According to ML-r2SCAN, PdNiZnAl (P4mm) has a formation energy with SOC of -0.6 eV atom⁻¹.